Estimates for ideal, clean interfaces

- hexagonal Ru(0001) grown on trigonal Hf2N2S(0001): ML-r2SCAN+rVV10 (remark: this method failed a lab check: work of separation) ideal work of separation 2.7 J/m2
- Au(001) on Ti-ended Ti2AlC(0001) (211 MAX structure): ML-r2SCAN+rVV10 (remark: this method has passed no lab check, and failed one on pairs that react) ideal work of separation 4.4 J/m2
- pyrite-type RuTe2(110) grown on cubic CeO2(110): ML-r2SCAN+rVV10 ideal work of separation 0.8 J/m2
- tetragonal TaO2(100) grown on trigonal PtSe2(0001): ML-r2SCAN+rVV10 ideal work of separation 0.3 J/m2
- rhombohedral Ti5Al2C3(0001) grown on rhombohedral HgIn(10-14): ML-r2SCAN+rVV10 ideal work of separation 2.8 J/m2
- orthorhombic ScGe2(021) grown on fcc Pt(110): ML-r2SCAN+rVV10 ideal work of separation 4.2 J/m2
- cubic MgAg(100) grown on tetragonal CuInSe2(110): ML-r2SCAN+rVV10 (remark: this method failed a lab check: work of separation) ideal work of separation 1.2 J/m2
- tetragonal BaO2(001) grown on rhombohedral La4Ti3O12(10-14): ML-r2SCAN+rVV10 ideal work of separation 0.8 J/m2
- rhombohedral NiS(02-21) grown on orthorhombic LaInO3(001): ML-r2SCAN+rVV10 (remark: this method failed a lab check: work of separation) ideal work of separation 1.2 J/m2
- Ce(001) on a Ta-terminated tungsten carbide-structured TaN(10−12) substrate: ML-r2SCAN+rVV10 (remark: this method has passed no lab check, and failed one on pairs that react) ideal work of separation 3.1 J/m2
- fcc Pb(111) grown on tetragonal CuBSe2(110): ML-r2SCAN+rVV10 (remark: this method failed a lab check: work of separation) ideal work of separation 0.4 J/m2
- cubic NiAl(110) grown on cubic BaO(100): ML-r2SCAN+rVV10 (remark: this method failed a lab check: work of separation) ideal work of separation 1 J/m2
- cubic LaPb3(111) grown on cubic Nb3Pt(111): ML-r2SCAN+rVV10 ideal work of separation 2.8 J/m2
- monoclinic NbSb2(20-1) grown on orthorhombic GdAlO3(001): ML-r2SCAN+rVV10 (remark: this method failed a lab check: work of separation) ideal work of separation 0.5 J/m2
- R-3m KErS2(0001) on Fd-3m Ge(100): ML-r2SCAN+rVV10 ideal work of separation 0.3 J/m2
- P-3c1 Mg4Nb2O9(0001) on P63/mmc WSe2(0001): ML-r2SCAN+rVV10 ideal work of separation 0.5 J/m2